Estimates, from a fitted model

Columns: ML-estimated electron affinity [eV]; ML-estimated band gap [eV]; ML-estimated α_L [10⁻⁶/K]; ML-estimated volume per atom [Å³ per atom]; ML-estimated total thermal conductivity [W/(m K)]
lutetium(III) bromide (LuBr3) is 2.88 5.3 22.3 33.2 1.48
SCl4 is 3.94 3.3 38.0 28.2 1.33
antimony(V) selenide (Sb2Se5) is 4.34 1.3 19.7 27.6 0.96
Ag2GeHgTe4 is 4.72 0.39 7.9 30.8 0.67
K2CeP2 (potassium cerium phosphide) is 1.97 1.1 20.5 29.6 2.13
Fm-3m LiCl0.98Br0.02 is 0.55 9.0 45.5 17.22 3.02
CsNa2P is 1.33 1.0 33.7 29.2 1.02
Zr0.83Al0.2Se2 (zirconium aluminum selenide) is 4.79 1.0 11.8 24.4 1.82